RbCdCl3·2H2O (space group P-1) / ML-HSE06 hybrid DFT / ion-clamped dielectric constant: 2.6